Surrogate-model predictions

ML-predicted HSE06 predicts that a complex of Ca substituting for In and Ca on the In site in cubic In2O3 (remark: shallow levels aren't counted) has a ε(+1/0) measured down from the conduction band edge of 1.96 eV.
surrogate HSE06 predicts that the nearest-neighbour pair of the Fe_Al substitutional defect and one Ti atom in place of a host Al atom in 2H-AlN (remark: shallow levels aren't counted) has a transition level above valence band (0/-1) of 4.06 eV.
ML-predicted HSE06 predicts that the Cr_C-Pt_C pair in C (Fd-3m) has a binding energy for E_F pinned at the valence band's top of 1.2 eV.
ML-HSE06 predicts that Mg on Zr's site next to W on Zr's site in monoclinic ZrO2 (P21/c) (remark: shallow levels aren't counted) has a transition level above valence band (+2/0) of 0.98 eV.